{"compound": "Ca (111) bonded to Sr-terminated SrHfO3 (101)", "method": "ML-r2SCAN+rVV10", "remark": "this method failed a lab check", "reversible work per unit area to separate the interface into two free surfaces [J m⁻²]": 0.98}
{"compound": "Pt3Ca on amorphous Al2O3", "method": "ML-DFT-r2SCAN", "remark": "a learned potential made the glass; this method failed a lab check", "gate electrode EWF [eV]": 3.94}
{"compound": "Mn3Gd3TiSbO12", "space_group": "P213", "method": "ML-r2SCAN+U", "bulk elastic modulus [GPa]": 147}
{"compound": "a-Si–Al–B–O (27 at.% Si, 4.2 at.% Al, 3.5 at.% B and 65.4 at.% O)", "method": "ML-r2SCAN with HSE06's shift", "remark": "a learned potential made the glass; this method failed a lab check", "predicted Tauc bandgap Eg [eV]": 7.48}
{"compound": "Au6Bi5", "space_group": "Cmmm", "system": "(311)-oriented surface", "method": "ML-DFT-PBEsol", "γ_surf [J m⁻²]": 0.57}
{"compound": "a-Y–La–O (28.4 at.% Y, 11.6 at.% La and 60 at.% O)", "method": "ML-r2SCAN+rVV10", "remark": "a learned potential made the glass", "Young modulus [GPa]": 97}
{"compound": "TiMnIrGe", "space_group": "F-43m", "method": "ML-DFT-r2SCAN", "CBM effective mass [m_e]": 0.89}
{"compound": "Ga2GeTe2", "space_group": "P3m1", "system": "Ga self-interstitial (Ga_i)", "method": "ML-r2SCAN with HSE06 band edges", "remark": "further charges may be stable", "trap level Et − Ev (+/0) [eV]": 0.76}